Thanks — so P-3 Na2Fe2Pb2O7 has an ML-estimated lattice parameter a of 0.546 nm, right?
The ML-estimated a lattice parameter of K4NiP2 (R-3m) at room temperature is 5.524 Å.
The ML-estimated lattice parameter a of P4/nmm Cu0.65Ag0.7Mn0.71As0.94 is of order 3.857 angstroms.
Does anyone have the ML-estimated lattice constant a of P-3m1 DyMgCuAs2 handy?
It's 4.211 Angstrom.
The ML-estimated lattice parameter a of Li0.18Ag0.82GaSe2 (I-42d) is on the order of 0.6122 nm.
Recall that the ML-estimated cell parameter a of AsRbGe3O9 (P-6c2) is 7.7 Å.